amorphous Si62La22Cu8Sr8 oxide | ML-r2SCAN with HSE06's shift (remark: a learned potential made the glass; this method failed a lab check) | predicted Tauc gap: 5.63 eV
non-crystalline Ge$_{27}$Sb$_{29}$Te$_{44}$ (at.%) | ML-r2SCAN with HSE06's shift (remark: a learned potential made the glass; this method failed a lab check) | predicted Tauc gap: 0.40 eV
amorphous Al36Nb35Zr29 oxide | ML-r2SCAN with HSE06's shift (remark: a learned potential made the glass; this method failed a lab check) | predicted Tauc gap: 4.40 eV
non-crystalline Ta$_{2}$O$_{5}$–ZrO$_{2}$–Nb$_{2}$O$_{5}$ (68.1 mol% Ta$_{2}$O$_{5}$, 27.6 mol% ZrO$_{2}$, 4.3 mol% Nb$_{2}$O$_{5}$) | ML-r2SCAN with HSE06's shift (remark: a learned potential made the glass; this method failed a lab check) | predicted Tauc gap: 4.61 eV